These calculated values have been blurred a little, so none is exact

Compound & Case & Functional & Remark & Result \\
\hline
4H-SiC & complex of a Si atom occupying a C site and a vacant C site & approximate HSE06 & Si_C–v_C(-2) can rearrange into a lower defect; Si_C–v_C can rearrange into a lower defect & -1/-2 level below the conduction band minimum 0.53 eV \\
monoclinic HfO2 & nearest-neighbour configuration of F at an interstitial site and Sr occupying one Hf site & approximate HSE06 & Sr_Hf–F_i(0) can rearrange into a lower defect; the host may rearrange around Sr_Hf–F_i(0); Sr_Hf–F_i(-1) can rearrange into a lower defect; the host may rearrange around Sr_Hf–F_i(-1); Sr_Hf–F_i can rearrange into a lower defect & ε(0/-1) measured down from the conduction band edge 4.83 eV \\